Al6FeMo6C2 (space group P-3m1) by ML-r2SCAN, quasi-harmonic to first order => direction-averaged linear expansion coefficient α_L(300 K) computed with the r2SCAN functional 7.6 ppm/°C
Y3GaS6 (space group Cmc21), calculated at 300 K by ML-r2SCAN => lattice contribution to thermal conductivity in the isotopically pure limit 3.5 W m⁻¹ K⁻¹
Li in an hcp Co matrix (T = 900 K) by ML-r2SCAN => ΔG_seg at grain boundaries -0.19 eV
film of ditantalum boride on zinc oxide (10-10) by ML-r2SCAN => interface energy per unit area 0.36 J m-2
amorphous Co26Si56O4H14 (at.%, mass density 2.116 g cm⁻³) by ML-r2SCAN+rVV10 (remark: a learned potential made the glass) => formation energy -0.12 eV/atom
Ga4Fe7B2Rh (space group P2/m) by ML-r2SCAN => shear modulus of elasticity 68 GPa
lead fluoride (110) with a copper (001) overlayer by ML-r2SCAN+rVV10 with HSE06 band edges => n-type Schottky barrier 2.27 eV
KIO3(011) surface (space group Pnma) by ML-r2SCAN+rVV10 => ionization potential (IP) 6.10 eV
rhombohedral cadmium cyanamide (01-12) with a cubic silver oxide (110) overlayer by ML-r2SCAN+rVV10 (remark: this method failed a lab check) => work of separation 0.90 J m-2
Y12Al12Zn3Ru (space group Imma) by ML-r2SCAN (remark: without LO-TO splitting) => maximum zone-center phonon frequency (no LO-TO splitting) 330 cm^-1
amorphous P79Ti21 oxide by ML-r2SCAN (remark: a learned potential made the glass) => static k value 8.0
K2PdSe2 (space group Cmc21) by ML-optB86b-vdW => enthalpy of formation -0.92 eV/atom